Estimated by a model fitted to DFT

Crystal  Symmetry  System  Theory  Result
rock-salt MgO  -  P on O moving with a neighbouring V_O in the -1 charge state  surrogate HSE06  migration barrier 4.99 eV
θ-Al2O3  -  interstitially diffusing C in the +4 charge state  ML-predicted HSE06  migration energy 1.73 eV
ZnTe  F-43m  Mo migration by the vacancy mechanism, zinc-blende, on Zn's site, paired with a vacancy of Zn, charge -3  ML-estimated HSE06  diffusion barrier 1.55 eV
zinc-blende GaP  -  Ta(i)^+1  estimated r2SCAN  long-range migration barrier 1.46 eV
Sc2O3  Ia-3  interstitial Br diffusion, bixbyite, charge +1  ML-predicted r2SCAN  hopping barrier for long-range diffusion 1.36 eV
NiSi  -  Sc on Ni moving with a neighbouring V_Ni, orthorhombic  ML-predicted r2SCAN  migration barrier 2.44 eV